ML estimates (not calculations):

## cubic SrN2O6(100) deposited on orthorhombic Si2N2O(010)
ML-r2SCAN+rVV10 results
remark: this method failed a lab check
separation work: 1.10 J/m^2

## CaHfGa6Se9S3 (P21), (001) surface
ML-r²SCAN results
IP: 5.72 eV

## CsRbVGe3Bi6S18 (C2/m), Cs on V's site, in the growth that favours it most
ML-r2SCAN+rVV10 with HSE06 band edges results
remark: further charges may be stable
ΔH_f (E_F = E_VBM + E_g/2): 2.79 eV

## crystalline Mo3ZrN4 gate electrode on a-SiO2
ML-r²SCAN results
remark: a learned potential made the glass
unrelaxed work of separation: 1.07 J/m^2

## SrCdAsF (P4/nmm), Sr vacancy
ML-HSE results
remark: further charges may be stable
acceptor ionization energy (0/-): 0.01 eV

## tetragonal O7SnSr3Te (I4mm)
ML-r²SCAN results
G: 54 GPa

## Ge19As8Se73 glass
an ML model of a learned potential results
mass density: 3.98 g/cc

## orthorhombic Ru2Si3 (Pbcn), H interstitial (H(i))
ML-r2SCAN with HSE06 band edges results
remark: further charges may be stable
ε(+/0) − E_v: 1.13 eV

## Ba10ZnGe2Bi4P2 (P1)
ML-HSE results
optical permittivity ε_opt: 10.9

## Cr3Al2Ge4 (I4/mmm), (411) surface
ML-r²SCAN results
ΔE_N* (r2SCAN): -0.77 eV

## orthorhombic BBi3O6 (Pnma)
ML-HSE results
static dielectric constant: 43.9

## orthorhombic CsH6Na2Rh (Cmce)
ML-r²SCAN results
estimated bandgap energy: 3.11 eV

## monoclinic CuLaO3Rb (C2/m)
ML-r²SCAN results
G: 40.6 GPa

## Si0.57Al0.23B0.2O0.614N0.781 glass
ML-r2SCAN with HSE06's shift results
remark: a learned potential made the glass; this method failed a lab check
estimated Tauc gap energy E_T: 4.99 eV

## ScCu/Si(110) interface
ML-r²SCAN results
interfacial energy: -0.55 J/m^2

## tetragonal C5Hf4Nb (110) surface (I4/mmm)
ML-r²SCAN results
WF: 3.76 eV

## SrPt2P4 (Fddd)
ML-r²SCAN results
direction-averaged coefficient of linear thermal expansion (CLTE) at 300 K: 8.2 ×10⁻⁶ K⁻¹

## MgS (P63mc), interstitial Mg
ML-r2SCAN with HSE06 band edges results
remark: further charges may be stable
ε(+/0) − E_v: 3.95 eV

## monoclinic O7Si2Tb2 (111) surface (C2/m), from the bulk band edges
ML-r²SCAN results
remark: 4f levels left out
IP: 6.54 eV

## orthorhombic Al3As3GaLiSe2 (100) surface (Imm2), from the bulk band edges
ML-HSE results
IP: 5.81 eV

## orthorhombic ordered Mg0.4Cd0.6Se (Cmc2_1), vacancy on the Se sublattice (V(Se))
ML-r2SCAN with HSE06 band edges results
remark: further charges may be stable
acceptor ionization energy (0/-): 2.52 eV

## trigonal Bi3Cl8Sb (P-3m1)
ML-rev-vdW-DF2 results
formation energy: -0.91 eV/atom

## GaAs/InSb1−xPx (x = 0.25) on a (001) InP substrate
ML-HSE06 + SOC results
remark: this method failed a lab check
CBM of InSb0.75P0.25 relative to GaAs: 0.17 eV

## In0.9375Ga0.0625As/Al0.75Ga0.25As0.25Sb0.75 on GaAs(001)
ML-HSE06 + SOC results
remark: this method failed a lab check
VBM of In0.9375Ga0.0625As relative to Al0.75Ga0.25As0.25Sb0.75: -0.29 eV

## tetragonal GaLa2Zn7 (P-4m2)
ML-r²SCAN results
G: 36.7 GPa

## monoclinic Ag2In2Se3Te (C2), substitutional Ta impurity at the In site (Ta(In)), under the most favorable growth conditions for the defect
ML-r2SCAN+rVV10 with HSE06 band edges results
remark: further charges may be stable
ΔH_f (E_F = E_VBM + E_g/2): 1.94 eV

## Rh host with Se solute at T = 650 K
ML-r²SCAN results
grain boundary segregation free energy: -1.10 eV

## monoclinic ScTe2Ti (C2/m)
ML-r2SCAN, quasi-harmonic to first order results
direction-averaged linear expansion coefficient α_L(300 K) computed with the r2SCAN functional: 13.6 ×10⁻⁶ K⁻¹

## orthorhombic C13H19N3S2 (Ama2)
ML-r2SCAN+rVV10 results
hole effective mass m_p*: 6.5 mₑ

## tetragonal Hg3Li3Mn7Ta18Ti8 (I4_1md)
ML-r²SCAN results
intraband plasma frequency: 2.58 eV

## Ge32As13Sb9Te46 glass
ML-r2SCAN+rVV10 results
remark: a learned potential made the glass
mass density: 5.49 g/cc

## CuAu(101)/MgTiO3(0001) (ilmenite type)
ML-r2SCAN+rVV10 with HSE06 band edges results
n-type barrier height: 2.48 eV